Surrogate-model predictions

Formula	Symmetry	System	Functional	Remark	Result
cubic yttrium(III) oxide	#206	$\mathrm{Sc_{Y}}$-$\mathrm{Cl_{i}}$ pair	estimated hybrid DFT (HSE06)	shallow levels aren't counted	trap level E$_{t}$ − E$_{v}$ (-/0) 2.71 eV
A-type lanthanum(III) oxide	-	$\mathrm{Mg_{La}}$-$\mathrm{Zn_{La}}$ pair	ML-hybrid DFT (HSE06)	shallow levels aren't counted	trap level E$_{t}$ − E$_{v}$ (2-/0) 1.1 eV
m-zirconium oxide	-	$\mathrm{La_{Zr}}$-$\mathrm{N_{i}}$ pair	ML-estimated hybrid DFT (HSE06)	shallow levels aren't counted	trap level E$_{t}$ − E$_{v}$ (2-/0) 2.8 eV
monoclinic HfO2	P21/c	Sn on Hf's site next to interstitial H	ML-estimated hybrid DFT (HSE06)	shallow levels aren't counted	trap level E$_{t}$ − E$_{v}$ (3-/-) 4.81 eV
wurtzite aluminum nitride	#186	$\mathrm{P_{Al}}$-$\mathrm{Si_{Al}}$ pair	ML-hybrid DFT (HSE06)	shallow levels aren't counted	trap level E$_{t}$ − E$_{v}$ (+/3+) 3.18 eV
2H-molybdenum(IV) sulfide	-	$\mathrm{La_{Mo}}$-$\mathrm{N_{S}}$ pair	ML-estimated hybrid DFT (HSE06)	shallow levels aren't counted	trap level E$_{t}$ − E$_{v}$ (2-/-) 0.93 eV
zincblende SiGe	-	$\mathrm{O_{Ge}}$-$\mathrm{V_{Ge}}$ pair, alloy with ordered site occupancy	ML-estimated hybrid DFT (HSE06)	shallow levels aren't counted	trap level E$_{t}$ − E$_{v}$ (-/0) 0.62 eV
zinc-blende GaAs	F-43m	F on As's site next to Lu on Ga's site	surrogate hybrid DFT (HSE06)	shallow levels aren't counted	trap level E$_{t}$ − E$_{v}$ (0/+) 0.63 eV